Properties predicted by machine learning for possibly hypothetical materials:

When Ga3Si6N11 (No. 189) is calculated with ML-r²SCAN, the Young's modulus is 297 GPa.
We ran ML-r²SCAN on YIn2GaPd10Au18 (No. 22) and found that its Young's modulus is 91 GPa.
We ran ML-r²SCAN on Y3InS6 (No. 36) and found that its Young's modulus is 81 GPa.
We ran ML-r²SCAN+rVV10 on Cs13In4Hg2As3S10 (P21) and found that its Young's modulus is 22.4 GPa.